Within ML-r²SCAN+rVV10, Ge₀.₁₈As₀.₇₃S₀.₀₉ glass (remark: a learned potential made the glass) is found to have an energy of formation ΔE_f of 0.06 eV atom⁻¹.
Si₀.₆₂Ta₀.₂₄Zr₀.₁₄O₂.₁₂ glass was studied in ML-r²SCAN+rVV10 (remark: a learned potential made the glass), where its energy of formation ΔE_f equals -3.05 eV atom⁻¹.
Within ML-r²SCAN+rVV10, Nb₀.₆₃W₀.₂₆In₀.₁₁O₂.₅₂ glass (remark: a learned potential made the glass) is found to have an energy of formation ΔE_f of -2.56 eV atom⁻¹.
Within ML-r²SCAN+rVV10, amorphous Si89Ba11 oxynitride with 50% N (remark: a learned potential made the glass) is found to have an energy of formation ΔE_f of -1.99 eV atom⁻¹.
Within ML-r²SCAN+rVV10, amorphous Sn63B16Sb14Al7 oxide (remark: a learned potential made the glass) is found to have an energy of formation ΔE_f of -1.87 eV atom⁻¹.
W₀.₁₃Co₀.₁₃P₀.₇₄ glass was studied in ML-r2SCAN meta-GGA (remark: a learned potential made the glass), where its energy of formation ΔE_f equals -0.14 eV atom⁻¹.
Within ML-r2SCAN meta-GGA, Fe₀.₈₅Nb₀.₀₈Al₀.₀₇ glass (remark: a learned potential made the glass) is found to have an energy of formation ΔE_f of 0.10 eV atom⁻¹.
Al₀.₅B₀.₄₅Si₀.₀₅O₁.₅₂₅ glass was studied in ML-r²SCAN+rVV10 (remark: a learned potential made the glass), where its energy of formation ΔE_f equals -2.87 eV atom⁻¹.
Within ML-r²SCAN+rVV10, amorphous La–Al–Si–O (15.4 at.% La, 15.4 at.% Al, 7.7 at.% Si and 61.5 at.% O) (remark: a learned potential made the glass) is found to have an energy of formation ΔE_f of -3.43 eV atom⁻¹.
amorphous Ge39Sb19S42 was studied in ML-r²SCAN+rVV10 (remark: a learned potential made the glass), where its energy of formation ΔE_f equals -0.10 eV atom⁻¹.
amorphous Hf58C42 oxynitride with 50% N was studied in ML-r²SCAN+rVV10 (remark: a learned potential made the glass), where its energy of formation ΔE_f equals -2.22 eV atom⁻¹.
Within ML-r²SCAN+rVV10, amorphous Si61B16La15Y8 oxide (remark: a learned potential made the glass) is found to have an energy of formation ΔE_f of -3.10 eV atom⁻¹.
Within ML-r²SCAN+rVV10, Sn₀.₄Al₀.₃₉In₀.₁₄Ti₀.₀₇O₁.₇₃₅ glass (remark: a learned potential made the glass) is found to have an energy of formation ΔE_f of -2.38 eV atom⁻¹.
Within ML-r²SCAN+rVV10, La₀.₁₄Sb₀.₂₉Se₀.₀₈S₀.₄₉ glass (remark: a learned potential made the glass) is found to have an energy of formation ΔE_f of -0.70 eV atom⁻¹.
Within ML-r2SCAN meta-GGA, Fe₀.₅₂W₀.₁₉B₀.₂₉ glass (remark: a learned potential made the glass) is found to have an energy of formation ΔE_f of 0.06 eV atom⁻¹.
SiAlOxNy glass (Si:Al = 69:31, O:N = 72:28) was studied in ML-r²SCAN+rVV10 (remark: a learned potential made the glass), where its energy of formation ΔE_f equals -2.41 eV atom⁻¹.